Values estimated by a neural network for real and hypothetical materials.

crystal & space group & system & method & remark & result \\
\hline
LaNi2Ga6 & P4/mmm & - & ML-r2SCAN & - & predicted E_gap 0.00 eV \\
Ni3Ge & Pm-3m & (110) face & ML-r2SCAN & - & WF 4.48 eV \\
MoSi2 deposited on O-terminated diamond (110) & - & - & ML-r2SCAN & - & interfacial energy σ -1.75 J/m² \\
β-In0.5Ga1.5O3/β-Al0.5In0.25Ga1.25O3 on β-Al0.5In0.25Ga1.25O3(001) & - & - & an ML model of a dielectric-dependent hybrid + spin-orbit coupling & this method failed a lab check & CBO (β-Al0.5In0.25Ga1.25O3 relative to β-In0.5Ga1.5O3) 0.50 eV \\
Cd8TeSe4S3 & P3m1 & - & ML-r2SCAN & - & bulk modulus B0 53 GPa \\
Sc2MnSi2 & C2/m & (20-1) surface & ML-BEEF-vdW, on RPBE's structures & - & E_ads of COOH (BEEF-vdW) -1.58 eV \\
Ga0.375In0.625As/AlAs heterojunction on InP(001) & - & - & ML-HSE06 + spin-orbit coupling & this method failed a lab check & CBO (AlAs relative to In0.625Ga0.375As) 0.69 eV \\
LaInO3/Ca0.5Sr0.5SnO3 heterojunction on SrTiO3(001) & - & - & an ML model of a dielectric-dependent hybrid + spin-orbit coupling & this method failed a lab check & CBO (Sr0.5Ca0.5SnO3 relative to LaInO3) -1.09 eV \\
Ac2Pb28Se22S9 & P-3m1 & - & ML-r2SCAN+rVV10 and HSE06 & - & static dielectric constant ε0 93 \\
MnPtS4 & P21/c & - & ML-r2SCAN & - & bulk modulus B0 95 GPa \\
RhGa deposited on AlP (110) & - & - & ML-r2SCAN & - & interfacial energy σ 0.93 J/m² \\
CdTe0.375S0.625/Al0.625Ga0.375P0.0625Sb0.9375 heterojunction on ZnTe(001) & - & - & ML-HSE06 + spin-orbit coupling & this method failed a lab check & CBO (Al0.625Ga0.375P0.0625Sb0.9375 relative to CdS0.625Te0.375) 1.04 eV \\